Within ML-r2SCAN+rVV10, KSe$_8$Ta$_6$ (R3m) is found to have a bulk elastic modulus of 95 GPa. a-As$_{48}$Se$_{30}$S$_{10}$Sn$_8$Si$_4$ was studied in ML-r2SCAN+D3 (remark: a learned potential made the glass), where its energy of formation (E$_{form}$) equals -0.05 eV atom⁻¹. Within ML-HSE06, K3LuSi2O7 (P63/mcm) is found to have a predicted energy band gap of 5.31 eV. Within ML-r2SCAN+rVV10, Rb$_2$S$_6$Sc$_2$Sn (C2/m) is found to have an electron band mass of 0.78 m₀. Within ML-HSE06, YCd3P3 (P63/m) is found to have a predicted energy band gap of 1.37 eV. MoRh$_6$Si (P4/mmm) was studied in ML-r²SCAN, where its shear modulus equals 143 GPa. AuV on amorphous ZrO2 was studied in ML-r²SCAN (remark: a learned potential made the glass), where its ideal work of separation with unrelaxed surfaces equals 2.04 J m-2. Ga$_2$LaMg$_3$ (Cmmm) was studied in ML-r²SCAN, where its plasma frequency equals 3.89 eV. CuMg2(PO4)2 (P-1) was studied in ML-r²SCAN, where its m$_h$ equals 9.3 m₀. Ru$_5$Ta$_4$TiV$_3$ (Aem2) was studied in ML-r²SCAN, where its plasma frequency equals 3.72 eV. Within ML-r2SCAN+rVV10, the S$_3$Sr$_2$(110) surface (Cmc2$_1$) is found to have a surface energy per unit area of 0.59 J m-2. an amorphous SiO$_2$/HfO$_2$ gate stack with 10.9×10¹⁴ cations/cm² in its ThO_x dipole layer was studied in ML-r²SCAN (remark: a learned potential made the glass; this method failed a lab check; the HfO2 is largely crystalline), where its threshold voltage shift equals -0.413 V. Within ML-r2SCAN+rVV10, the InRa$_2$(01$\bar{1}$3) surface (P$\bar{3}$m1) is found to have a work function of 2.44 eV. Ca$_5$Sn$_3$ (P6$_3$/mcm) was studied in ML-r²SCAN, where its mean linear CTE at room temperature equals 16.1 10⁻⁶/K. Within ML-r²SCAN, the (011) surface of TlAgMg2Sb2Se6 (I222) is found to have a VBM depth below vacuum of 5.29 eV. Within ML-r2SCAN+rVV10 with HSE06 band edges, cubic InAs (110) grown on fluorite CaF$_2$ (111) is found to have an E$_v$(film) - E$_v$(substrate) of 5.23 eV.